Surrogate-model predictions for possibly hypothetical materials.

With ML-HSE06, we obtain for La2SeSBrNO8 (P21/c) a high-frequency dielectric constant of 3.24.
With ML-r2SCAN+rVV10, we obtain for C6H14ClAlO3Ca (P-1) a CBM effective mass of 0.99 m_e.